ML estimates for possibly hypothetical materials:

When Ba3BiPd8 (R3m) is calculated with ML-r²SCAN, the reflectance dip wavelength is 557 nm.

When Al10Pt7ScSn4Y4 (P6/mmm) is calculated with ML-r²SCAN, the reflectance dip wavelength is 468 nm.

We ran ML-r²SCAN on Ga3Mg3Pt (C2/m) and found that its reflectance dip wavelength is 524 nm.

We ran ML-r²SCAN on NpSi2 (I4_1/amd) and found that its reflectance dip wavelength is 432 nm.

When Co5FeTi (P4/mmm) is calculated with ML-r²SCAN, the reflectance dip wavelength is 493 nm.

We ran ML-r²SCAN on Ge4La2Sn3Zn (P-4m2) and found that its reflectance dip wavelength is 472 nm.

We ran ML-r²SCAN on Ag2AuInSr (Imm2) and found that its reflectance dip wavelength is 551 nm.

When Ga8Pd2Pt (C2/m) is calculated with ML-r²SCAN, the reflectance dip wavelength is 559 nm.

When Cd3Ge6Sc2Se6Te (P-3m1) is calculated with ML-r2SCAN+rVV10, the reflectance dip wavelength is 526 nm.

We ran ML-r²SCAN on CaPtTiZn (F-43m) and found that its reflectance dip wavelength is 434 nm.

When ZrScNi2BC2N (Amm2) is calculated with ML-r²SCAN, the reflectance dip wavelength is 522 nm.

When Cu4Ga2Pd2Si3Y3 (R-3m) is calculated with ML-r²SCAN, the reflectance dip wavelength is 459 nm.